Estimates, from a fitted model

Columns: ML-estimated fundamental band gap [eV]; ML-estimated atomic volume [Å³ per atom]; ML-estimated total thermal conductivity [W/(m K)]; ML-estimated high-frequency dielectric constant
Al0.91In0.09As: 2.2 23.1 18.9 8.4
InGa0.97Si0.03Te3: 1.1 33.3 0.89 9.1
TaNi0.4In0.6O4 (P2/c): 3.7 11.58 3.62 4.65
Te0.3O0.7: 3.1 13.96 2.93 4.71
Al0.06Ga0.94As (F-43m): 1.5 22.7 15.2 10.8
Mg2As6H4O13: 4.6 13.03 2.17 3.22
Nb2Fe4S9: 0.69 17.69 2.31 12.9
In1.9Lu0.1ZnSe4: 1.9 26.8 2.32 6.6